Properties predicted by machine learning (not calculations)

Pd5Se8 (P-1)
functional: ML-r2SCAN
reflectance at 650 nm: 53.0 %